Surrogate-model predictions

* Cu₃VS₄(100) (P4̄3m) on AgCl(100) (Fm3̄m): estimated r2SCAN+rVV10 work of separation per unit area 0.9 J/m²
* I-42d AgAlTe2(101) on F-43m AlSb(110): estimated r2SCAN+rVV10 work of separation per unit area 0.6 J/m²
* Fd-3m LiZn(110) on Fm-3m ThSe(100): estimated r2SCAN+rVV10 work of separation per unit area 1 J/m²
* Im-3m Nb(100) on Ccce AuSn4(001): estimated r2SCAN+rVV10 work of separation per unit area 2.9 J/m²